# Predictions of a model fitted to DFT for materials that may not exist

| Compound | Space group | Case | Method | Remark | Result |
|---|---|---|---|---|---|
| ordered Ba₀.₇₅Sr₂.₂₅IrO₆ | P4/mnc | - | ML-r2SCAN | - | mean lattice thermal conductivity with one isotope of each element at 300 K by the Boltzmann equation in r2SCAN 1.32 W/(m K) |
| Hf₃N₄ | Pnma | Y-for-Hf substitution | an ML model of the study of a defect (r2SCAN, against HSE06's band edges) | further charges may be stable | defect's formation energy in mid-gap, under the growth that favours it 1.19 eV |
| monoclinic Y₂SiO₅(201̄) on a rhombohedral Ba₃As₂O₈(0001) substrate | - | - | ML-r2SCAN+rVV10 with HSE06 band edges | - | valence offset (film less substrate) 0.68 eV |
| Im-3m Nb(111) on P-3m1 Ag2BaS2(0001) | - | - | ML-r2SCAN+rVV10 | this method failed a lab check | work of separation 2.58 J/m² |
| Sr3Al12Ga3Si2Sb19 | P-1 | (2-10) surface | ML-r2SCAN+rVV10 | - | surface energy 0.67 J/m² |
| HfO₂ with an IrTa metal gate | - | - | ML-r2SCAN | a learned potential made the glass | unrelaxed work of separation 3.47 J/m² |
| HfO₂ with a Cr₃Ta metal gate | - | - | ML-r2SCAN | a learned potential made the glass | unrelaxed work of separation 3.19 J/m² |
| FeGe₄P₄ | P1 | 300 K | ML-r2SCAN | - | isotopically pure lattice thermal conductivity 30.7 W/(m K) |
| Al4SiAs2Te | I-4 | - | ML-r2SCAN | - | electronic permittivity by r2SCAN 9.0 |
| TiAl2 on CdZnTe2(110) | - | - | ML-r2SCAN | - | interface energy 1.06 J/m² |
| Cs₃CeF₇ | Cm | - | ML-r2SCAN | - | static dielectric constant 8.3 |
| cubic NdMg₂(111)/tetragonal Cu₂CdGeTe₄(001) | - | - | ML-r2SCAN+rVV10 with HSE06 band edges | this method failed a lab check; 4f levels left out | electron barrier 0.28 eV |